Estimated by a model fitted to DFT

P4132 Nb3Al2C(100) on P63/mmc Zn(0001) by surrogate r2SCAN+rVV10 -> work of interfacial separation 2.72 J/m2
rhombohedral PdCoO2 (01-12) on a cubic LiAlGe (110) substrate by surrogate r2SCAN+rVV10 (remark: this method failed a lab check: work of separation) -> work of interfacial separation 2.11 J/m2
CoAl (110)–LaAlO3 (10−10) interface by surrogate r2SCAN+rVV10 (remark: this method failed a lab check: a work of adhesion's change between two substrates) -> work of separation (WoS) 1.11 J/m2
W (111) (Im-3m) on a tetragonal BaMoO4 (001) substrate by surrogate r2SCAN+rVV10 (remark: this method failed a lab check: work of separation) -> work of interfacial separation 1.97 J/m2